# Neural-network predictions for real and hypothetical materials (not first-principles results)

With ML-r2SCAN+rVV10, we obtain for C13H15Br2NO2 (space group P-1) an effective mass of a hole (m*h) of 8.3 m0. With ML-r2SCAN+rVV10, we obtain for a cubic PtAl(111)/tetragonal BaTiO₃(110) stack (remark: this method failed a lab check) a separation work of 1.79 J/m². With ML-r2SCAN meta-GGA, we obtain for the C–Tc antisite pair in WTc₃C₂ (space group P6₃/mmc, No. 194) (charge: 0) a formation energy of a close antisite pair of 8.06 eV. With ML-r2SCAN meta-GGA, we obtain for a neutral C vacancy in LaNbC2 (space group R-3m) (C-rich) a defect formation energy of -0.13 eV. With ML-r2SCAN+rVV10, we obtain for K3YBi2 (space group C2/m) a CBM effective mass of 0.37 m0. Calculations on Ca₂NiSn₂ (space group R3, No. 146) with ML-r2SCAN meta-GGA yield a free-carrier plasma frequency of 2.21 eV. Calculations on the InGaAs₂(001)/MnSi interface with ML-r2SCAN with HSE06 band edges (remark: this method failed a lab check) yield an n-type SBH of -0.09 eV. Calculations on amorphous SiO2/HfO2 with an oxide layer of 50% B and 50% Lu with ML-r2SCAN meta-GGA (remark: a learned potential made the glass; this method failed a lab check; the HfO2 is largely crystalline) yield a Vt shift of -0.186 V.